Machine-learning estimates for known or invented materials (not simulated directly).

Q: What does ML-r2SCAN+rVV10 give for a-Si18.7Ge8.6Al7.3O65.5 (remark: a learned potential made the glass)?
A: The E-modulus is 65 GPa.

Task: estimate the ML-r2SCAN result for Tc2KCs3H18 [P-62m].
Answer: hole effective mass 16.7 m_e

Task: estimate the ML-r2SCAN+rVV10 result for CeTlS3 [Pm-3m].
Answer: E_form -1.17 eV atom⁻¹

Q: What does ML-r2SCAN give for W3Al on amorphous Al2O3 with 2 O/nm² between them (remark: a learned potential made the glass)?
A: The unrelaxed W_sep is 2.22 J m-2.